Estimates, from a fitted model

For each compound: ML-estimated volume resistivity [μΩ·cm]; ML-estimated total thermal conductivity [W/(m K)]; ML-estimated bulk modulus [GPa]; ML-estimated maximum zone-centre phonon frequency [cm^-1]; ML-estimated volume per atom [Å³]
CeB2N2, 71, 11, 165, 1400, 10.97
LaSbSe, 120, 7.8, 69, 190, 27.9
BaLu2Sb2Ir4Ru2, 142, 5.5, 140, 250, 19.61
Mn4TaSiB2, 124, 13, 199, 620, 10.82
RuCo2C, 42.4, 25, 275, 540, 10.21
PbRh2F (I4/mmm, no. 139), 44.7, 18, 127, 280, 15.73
VC0.528Si0.352, 52, 23, 209, 710, 11.05
ZrTiPt, 126, 7.3, 168, 270, 17.95
GeTeAu, 58, 10, 60, 190, 23.5
Sn4Ni2InTm4 (C2/m, no. 12), 75, 11, 83, 220, 22.1
GdO, 75, 16, 150, 290, 14.79
BaSn6Mn6, 217, 5.2, 54, 230, 20.4
Ni4GdSb2, 91, 10, 121, 260, 16.14
Ta2InC (P63/mmc), 31.4, 30, 205, 630, 15.37
YAl4P2W, 69, 13, 112, 440, 18.16
MnPb, 126, 8.0, 45.5, 170, 21.3
Ta5Ge3 (I4/mcm), 108, 10, 210, 300, 16.49
Ru2Zr4O (Fd-3m, no. 227), 201, 3.2, 186, 450, 16.90
Fe2PrB2C, 92, 13, 168, 880, 11.56
Ta6O5, 86, 13, 285, 510, 12.05
Sn12Ru4Sr, 194, 2.7, 97, 230, 22.2
In9Pd4Mg11, 15.5, 49, 61, 260, 20.7
PrSiPd2N2, 103, 9, 148, 840, 14.31
LuB2Rh2O, 95, 12, 226, 920, 11.83